| Formula | Symmetry | Case | Theory | Remark | Result |
|---|---|---|---|---|---|
| K2PdSe4Si4N4 | P21/c | - | ML-r2SCAN | - | effective mass (holes) 2.04 m0 |
| Bi4Te3Se3 | R3m | - | ML-r2SCAN+D4 | - | rigidity modulus 18.3 GPa |
| Pa2La2Li3Sr4N9 | P4mm | - | ML-r2SCAN | - | rigidity modulus 49 GPa |
| RhBi on InAlAs2(110) | - | - | ML-r2SCAN | - | specific interfacial energy 0.46 J/m^2 |
| ZrC2O4 | P-1 | - | ML-r2SCAN and r2SCAN+rVV10 | - | high-frequency dielectric constant 3.72 |
| Ga2AsP(110)/CoGa interface | - | - | ML-r2SCAN | - | specific interfacial energy 0.97 J/m^2 |
| junction between In0.5Al0.0625Ga0.4375As and In0.125Al0.4375Ga0.4375Sb, pseudomorphic on InP(001) | - | - | ML-HSE06 with spin–orbit coupling | this method failed a lab check | electron barrier from In0.5Al0.0625Ga0.4375As into In0.125Al0.4375Ga0.4375Sb 0.81 eV |
| YbCsO2 | Fdd2 | O self-interstitial | ML-HSE06 | further charges may be stable | ε(+1/0) − Ev 0.50 eV |
| TaSSi | Pnma | (100) surface | ML-r2SCAN | - | vacuum work function 4.94 eV |
| Pt3Sn(111) bonded to SrHfO3(001) (orthorhombic perovskite structure) | - | - | ML-r2SCAN+rVV10 | this method failed a lab check | W_sep 1.23 J/m^2 |
| In2AgAsS2 | I-4m2 | Li in an interstitial position | ML-r2SCAN+rVV10 with HSE06 band edges | further charges may be stable | ε(+1/0) − Ev 0.76 eV |
| Si(001)/LaC2 interface, with segregated Zn | - | - | ML-r2SCAN with HSE06 band edges | this method failed a lab check | Schottky barrier to the conduction band 0.28 eV |
| junction between In0.125Ga0.875As0.8125P0.1875 and InGaAs (In content 56.25%), pseudomorphic on GaAs(001) | - | - | ML-HSE06 with spin–orbit coupling | this method failed a lab check | electron barrier from In0.125Ga0.875As0.8125P0.1875 into In0.5625Ga0.4375As -0.37 eV |
| InLa2SbO7 | Imma | - | ML-r2SCAN | - | bulk modulus K 164 GPa |
| Si3N4(10-10) (P31c) on ZnGa2O4(100) (Fd-3m) | - | - | ML-r2SCAN+rVV10 with HSE06 band edges | - | hole barrier from Si3N4 into ZnGa2O4 2.04 eV |
| Ti3VSi4 | Pm | (11-1) surface | ML-r2SCAN | - | surface energy σ 1.76 J/m^2 |
| junction between In0.8125Al0.125Ga0.0625As and InAlAs (In content 12.5%), pseudomorphic on InP(001) | - | - | ML-HSE06 with spin–orbit coupling | this method failed a lab check | hole barrier from In0.8125Al0.125Ga0.0625As into In0.125Al0.875As 0.36 eV |
| BaNa2O | I4/mmm | - | ML-r2SCAN, quasi-harmonic to first order | - | direction-averaged linear expansion coefficient αL(300 K) computed with the r2SCAN functional 29.8 ppm/°C |
| AlInCu2S4 | I-42m | substitutional Zr impurity at the Cu site | ML-r2SCAN with HSE06 band edges | further charges may be stable | ε(+1/0) − Ev 1.52 eV |
| amorphous Ta61Si30Mg9 oxynitride with 33% N | - | - | ML-HSE06 | a learned potential made the glass | predicted electronic gap counting tail states 3.31 eV |
| AlDy2Ge | P21/m | - | ML-r2SCAN+rVV10 | - | bulk modulus K 81 GPa |
| W3V2O14 | R-3m | - | ML-r2SCAN+U | - | electron effective mass m* 0.75 m0 |
| junction between KNbO3 and SrZrO3, pseudomorphic on BaSnO3(001) | - | - | an ML model of a dielectric-dependent hybrid with spin–orbit coupling | this method failed a lab check | electron barrier from KNbO3 into SrZrO3 2.53 eV |
| ZnSeI4 | I-4 | - | ML-HSE06 | - | high-frequency dielectric constant 5.25 |
| Ti3Ba2S8 | C2/m | - | ML-r2SCAN | - | ΔHf -1.78 eV/atom |
| amorphous Sb16Ge9Ga5Se70 | - | - | ML-HSE06 | a learned potential made the glass | predicted bandgap without tail states 1.89 eV |
| AsPdTe2 | P21/m | - | ML-HSEsol | without LO-TO splitting | highest Γ-point phonon frequency 223 1/cm |
| Si2SeS3 | Cm | substitutional N impurity at the S site | ML-HSE06 | further charges may be stable | ε(0/−1) − Ev 1.27 eV |
| Ru3Ag/ZrO2 interface, with 4.5 interfacial O atoms per nm² | - | - | ML-r2SCAN | a learned potential made the glass; this method failed a lab check | effective work function of the metal on the dielectric 4.94 eV |
| CsNH4O | P21/c | (N_Cs + Cs_N) defect complex, charge: 0 | ML-r2SCAN | - | formation energy of a close antisite pair 3.57 eV |
| Zn2GeO4 | Imma | - | ML-HSE06 | - | high-frequency dielectric constant 3.78 |
| amorphous SiO2/HfO2 with an oxide layer of 75% Zr and 25% Ta | - | - | ML-r2SCAN | a learned potential made the glass; this method failed a lab check; the HfO2 is largely crystalline | Vt shift -0.100 V |